Output of a DFT surrogate for real and hypothetical materials:

Within ML-HSE, Rb2SiBr6 (210) (Fm-3m, No. 225) (from the bulk band edges) is found to have a valence band maximum below the vacuum level of 6.80 eV.
InAsO3 (100) (Pnma, No. 62) (from the bulk band edges) was studied in ML-r²SCAN, where its valence band maximum below the vacuum level equals 6.46 eV.
NaAmMo2O8 (100) (I-4, No. 82) (from the bulk band edges) was studied in ML-r²SCAN, where its valence band maximum below the vacuum level equals 6.35 eV.
The (110) surface of Cs2HfCl6 (Fm-3m) (from the bulk band edges) was studied in ML-r2SCAN+rVV10, where its valence band maximum below the vacuum level equals 7.72 eV.
Mg2Zn3SeTe4 (100) (I-4m2, No. 119) (from the bulk band edges) was studied in ML-HSE, where its valence band maximum below the vacuum level equals 5.95 eV.
Ba2GeS4 (110) (Ama2, No. 40) (from the bulk band edges) was studied in ML-r2SCAN+rVV10, where its valence band maximum below the vacuum level equals 6.31 eV.
Within ML-r²SCAN, the (10-1) surface of Ca8V3Si3O20 (P-1) (from the bulk band edges) is found to have a valence band maximum below the vacuum level of 3.76 eV.
Within ML-r²SCAN, the (110) surface of BiInO4 (P2/c) (from the bulk band edges) is found to have a valence band maximum below the vacuum level of 7.68 eV.
V2OF9 (010) (Cm, No. 8) (from the bulk band edges) was studied in ML-r²SCAN, where its valence band maximum below the vacuum level equals 9.44 eV.
Ag2MgSnS4 (001) (I-42m, No. 121) (from the bulk band edges) was studied in ML-r²SCAN, where its valence band maximum below the vacuum level equals 5.41 eV.
LaMoS3 (013) (Pnma, No. 62) (from the bulk band edges) was studied in ML-r2SCAN+rVV10, where its valence band maximum below the vacuum level equals 4.83 eV.
yttrium oxyorthogermanate (001) (Pnma, No. 62) (from the bulk band edges) was studied in ML-HSE, where its valence band maximum below the vacuum level equals 6.78 eV.
Zr2TiO6 (0001) (P-31m, No. 162) (from the bulk band edges) was studied in ML-HSE, where its valence band maximum below the vacuum level equals 8.88 eV.
Within ML-r²SCAN, Ba2Nb6O15(TeO3)2 (111) (C2/m, No. 12) (from the bulk band edges) is found to have a valence band maximum below the vacuum level of 7.32 eV.
Within ML-HSE, calcium zirconium hexafluoride (201) (Cmme, No. 67) (from the bulk band edges) is found to have a valence band maximum below the vacuum level of 10.77 eV.
K2CdBr2Cl2 (100) (Ama2, No. 40) (from the bulk band edges) was studied in ML-r2SCAN+rVV10, where its valence band maximum below the vacuum level equals 6.39 eV.